rhombohedral Pb$_{2}$Tl$_{2}$Se$_{3}$ in R$\bar{3}$m, (01$\bar{1}$8) slab / ML-r2SCAN+rVV10 / surface formation energy 0.34 J m-2
monoclinic AcBr$_{3}$ in P2$_{1}$/m, (10$\bar{2}$) slab / ML-r2SCAN+rVV10 / surface formation energy 0.23 J m-2